Properties predicted by machine learning for known or invented materials

We ran ML-DFT-r2SCAN on MgPt4Cu2Si (space group P-6m2) and found that its absorptance averaged over the solar spectrum in the opaque limit is 36.2 %.
We ran ML-DFT-r2SCAN on ScCu3Zn2 (space group P-3m1) and found that its absorptance averaged over the solar spectrum in the opaque limit is 31.2 %.
When Hg3 Mg6 Pt1 Rh7 Sc2 (space group C2/m) is calculated with ML-DFT-r2SCAN, the absorptance averaged over the solar spectrum in the opaque limit is 39.2 %.
When Mg2 V1 (space group I4/mmm) is calculated with ML-DFT-r2SCAN, the absorptance averaged over the solar spectrum in the opaque limit is 37.1 %.
When Ge3 Ti3 Y1 (space group P2₁/m) is calculated with ML-DFT-r2SCAN, the absorptance averaged over the solar spectrum in the opaque limit is 48.9 %.
When Ba3 Ca1 (space group Immm) is calculated with ML-DFT-r2SCAN, the absorptance averaged over the solar spectrum in the opaque limit is 40.0 %.
We ran ML-DFT-r2SCAN on Fe8 Ge1 Sc3 (space group P6/mmm) and found that its absorptance averaged over the solar spectrum in the opaque limit is 40.0 %.
We ran ML-DFT-r2SCAN on Pd8 Sr1 Y3 (space group R3m) and found that its absorptance averaged over the solar spectrum in the opaque limit is 40.0 %.
When Ca2 Li1 Sn2 (space group P4/mbm) is calculated with ML-DFT-r2SCAN, the absorptance averaged over the solar spectrum in the opaque limit is 52.4 %.
We ran ML-DFT-r2SCAN on Ni1 Ti2 V2 (space group I4/mmm) and found that its absorptance averaged over the solar spectrum in the opaque limit is 37.3 %.
When Ca1 Ga4 Ir12 La3 (space group R3) is calculated with ML-DFT-r2SCAN, the absorptance averaged over the solar spectrum in the opaque limit is 37.0 %.
We ran ML-DFT-r2SCAN on Sr2Pt4AuGe3 (space group P-4m2) and found that its absorptance averaged over the solar spectrum in the opaque limit is 39.0 %.
When Nb3 Sn4 (space group R3̄m) is calculated with ML-DFT-r2SCAN, the absorptance averaged over the solar spectrum in the opaque limit is 45.3 %.
When Sc5Sn (space group Cmmm) is calculated with ML-DFT-r2SCAN, the absorptance averaged over the solar spectrum in the opaque limit is 46.3 %.
We ran ML-DFT-r2SCAN on Ca3 Mg7 Rh2 (space group R3̄m) and found that its absorptance averaged over the solar spectrum in the opaque limit is 29.1 %.
We ran ML-r2SCAN+rVV10 on Bi3 S1 Se2 Tb6 (space group C2/m) and found that its absorptance averaged over the solar spectrum in the opaque limit is 59.5 %.